Surrogate-model predictions

Pm-3m SmRh(100) on P3121 AlAsO4(01-12) was studied in estimated r2SCAN+rVV10 (remark: this method failed a lab check: work of separation), where its work of interfacial separation equals 2.94 J/m².

R-3m HgIn(10-14) on Pnma Li3PO4(100) was studied in estimated r2SCAN+rVV10 (remark: this method failed a lab check: work of separation), where its work of interfacial separation equals 0.37 J/m².